{"compound": "amorphous silicon aluminum zirconium oxide (Si0.78Al0.15Zr0.07O1.925)", "method": "ML-r2SCAN+rVV10", "remark": "a learned potential made the glass", "Young's modulus E [GPa]": 71}
{"compound": "amorphous aluminum germanium silicon oxide (Ge/(Al+Ge+Si) = 0.25, Si/(Al+Ge+Si) = 0.05)", "method": "ML-r2SCAN+rVV10", "remark": "a learned potential made the glass", "mass per unit volume [g/cm3]": 3.59}
{"compound": "CaTeS2", "space_group": "P-42_1m", "method": "ML-r2SCAN and r2SCAN+rVV10", "electronic part of the relative permittivity (ε_el)": 8.6}
{"compound": "NiGdTe3(121)", "space_group": "Pnma", "method": "ML-r2SCAN", "work function φ [eV]": 4.79}
{"compound": "amorphous zinc silicon gallium oxide (Si/(Zn+Si+Ga) = 0.27, Ga/(Zn+Si+Ga) = 0.21)", "method": "ML-r2SCAN+rVV10", "remark": "a learned potential made the glass", "mass per unit volume [g/cm3]": 4.39}
{"compound": "Al2La4O9", "space_group": "P2_1/c", "system": "Co-for-Al substitution", "method": "ML-r2SCAN with HSE06 band edges", "remark": "further charges may be stable", "(+/0) charge transition level above the VBM [eV]": 1.75}
{"compound": "copper antimony ditelluride (CuSbTe2)", "space_group": "P-6", "system": "Al-for-Te substitution", "method": "ML-HSE06", "remark": "further charges may be stable", "(+/0) charge transition level above the VBM [eV]": 0.31}
{"compound": "Al3Ag8", "space_group": "Pm-3m", "method": "ML-r2SCAN", "estimated band gap E_g [eV]": 0.00}
{"compound": "Sn3AlNb8C4", "space_group": "R-3m", "method": "ML-r2SCAN", "enthalpy of formation [eV atom⁻¹]": -0.47}
{"compound": "BiAmBr5", "space_group": "C2/c", "method": "ML-r2SCAN and r2SCAN+rVV10", "static ε_r": 11.8}
{"compound": "Ni7CoSi8(010)", "space_group": "P-1", "method": "ML-r2SCAN+rVV10", "surface energy γ [J m⁻²]": 2.25}
{"compound": "PbCa3O7(10-2)", "space_group": "P2_1", "method": "ML-r2SCAN+U", "valence band maximum below the vacuum level [eV]": 5.00}
{"compound": "NbLaLiKO5", "space_group": "P4/nmm", "system": "O vacancy, Δμ at the growth limit of lowest defect ΔH_f", "method": "ML-r2SCAN with HSE06 band edges", "remark": "further charges may be stable", "formation energy with the Fermi level at midgap [eV]": -1.26}
{"compound": "1L-PdS2/TiTe2 interface", "method": "ML-r2SCAN+rVV10 with HSE06 band edges", "remark": "this method failed a lab check", "barrier height Φ_Bn [eV]": 0.97}
{"compound": "La3Zn9Si8Ni6", "space_group": "P6_3/mmc", "system": "neutral Zn vacancy, at the Zn-rich extreme", "method": "ML-r2SCAN", "ΔE_f [eV]": 0.55}
{"compound": "Zn2BaO3", "space_group": "Immm", "method": "ML-r2SCAN", "estimated band gap E_g [eV]": 2.11}
{"compound": "Bi2CaLi4Ba3P2", "space_group": "Cmcm", "method": "ML-r2SCAN+rVV10", "effective mass of electrons [m0]": 0.43}
{"compound": "B1 KI (110)/tetragonal CuGaS2 (110) interface", "method": "ML-r2SCAN+rVV10", "remark": "this method failed a lab check", "W_sep [J m⁻²]": 0.28}
{"compound": "a-Se-As-Ga (29 at.% As and 7 at.% Ga, balance Se)", "method": "ML-r2SCAN+D3", "remark": "a learned potential made the glass", "estimated band gap E_g excluding band-tail states [eV]": 1.59}
{"compound": "amorphous tantalum boron hafnium oxide (B/(Ta+B+Hf) = 0.32, Hf/(Ta+B+Hf) = 0.27)", "method": "ML-r2SCAN+rVV10", "remark": "a learned potential made the glass", "ΔE_f [eV atom⁻¹]": -3.05}
{"compound": "GeSc3O6", "space_group": "R-3", "method": "ML-r2SCAN", "enthalpy of formation [eV atom⁻¹]": -3.23}
{"compound": "β-(Al0.25Ga0.75)2O3/β-Al1.25In0.5Ga0.25O3 interface on a (−201) β-Al0.25Ga1.75O3 substrate", "method": "an ML model of a dielectric-dependent hybrid + spin-orbit coupling", "remark": "this method failed a lab check", "conduction band lineup (β-Al1.25In0.5Ga0.25O3 measured from β-Al0.5Ga1.5O3) [eV]": 0.24}
{"compound": "CaBaPI", "space_group": "R3m", "method": "ML-r2SCAN+rVV10", "hole effective mass [m0]": 3.7}
{"compound": "amorphous lanthanum lutetium niobium oxide (Lu/(La+Lu+Nb) = 0.21, Nb/(La+Lu+Nb) = 0.13)", "method": "ML-r2SCAN+rVV10", "remark": "a learned potential made the glass", "mass per unit volume [g/cm3]": 6.62}
{"compound": "AlSiP", "space_group": "P3m1", "system": "O-for-P substitution", "method": "ML-HSE06", "remark": "further charges may be stable", "(+/0) charge transition level above the VBM [eV]": 1.20}
{"compound": "Mg2NbGa4", "space_group": "I4/mmm", "system": "(114) surface", "method": "ML-PBEsol", "work function φ [eV]": 4.08}
{"compound": "InCuAsO3I", "space_group": "P-1", "method": "ML-HSE06", "remark": "without LO-TO splitting", "highest-frequency Γ mode without LO–TO splitting [cm-1]": 811}
{"compound": "TiHfCSe(0001)", "space_group": "P-3m1", "method": "ML-BEEF-vdW, on RPBE's structures", "energy of adsorption E_ad of chlorine at the BEEF-vdW level [eV]": -2.21}
{"compound": "In2SnSc", "space_group": "Cmcm", "method": "ML-r2SCAN", "mean linear CTE at 300 K [×10⁻⁶ K⁻¹]": 17.8}
{"compound": "Mg3Hg2In5", "space_group": "I-4m2", "method": "ML-DD-RSH-CAM with spin-orbit coupling", "estimated band gap E_g [eV]": 0.35}
{"compound": "LaTi", "space_group": "Pnma", "method": "ML-r2SCAN", "remark": "without LO-TO splitting", "highest-frequency Γ mode without LO–TO splitting [cm-1]": 181}
{"compound": "a-Y0.9Ga0.1O1.5/GaP interface", "method": "ML-r2SCAN with hybrid band edges", "remark": "a learned potential made the glass; this method failed a lab check", "electron barrier height [eV]": 1.05}